Surrogate-model predictions

| formula | symmetry | case | theory | remark | result |
|---|---|---|---|---|---|
| monoclinic HfO2 | - | nearest-neighbor pair of a K_i interstitial and a copper atom occupying a hafnium site | ML-HSE06 | shallow levels aren't counted | transition level above valence band (-1/-2) 2.83 eV |
| wurtzite GaN | P63mc | missing Ga atom beside Li on the Ga site | ML-estimated HSE06 | shallow levels aren't counted | E(0/-1) − E_VBM 1.27 eV |
| 4H-SiC | - | single I atom replacing Si in the first coordination shell of a single Be atom replacing Si | ML-HSE06 | shallow levels aren't counted | location of ε(+1/0) above the valence band edge 1.87 eV |
| monoclinic ZrO2 | P21/c | substitutional Ca on the Zr site next to a single Ag atom replacing Zr | ML-estimated HSE06 | shallow levels aren't counted | ε(-1/-3) − E_V 1.62 eV |
| beta-Ga2O3 | - | Na_Ga-V_O pair | estimated HSE06 | shallow levels aren't counted | 0/-2 level, VBM-referenced 3.62 eV |
| HfZrO4 | Pc | C on Hf's site next to N on O's site, an ordered alloy | ML-HSE06 | shallow levels aren't counted | ε(+5/+4) referenced to the valence band edge 1.4 eV |